Learned estimates of DFT results for materials that may not exist

When Cu2NiAgSnPd2 (space group P-31m) is calculated with ML-DFT-PBEsol, the G is 39.3 GPa.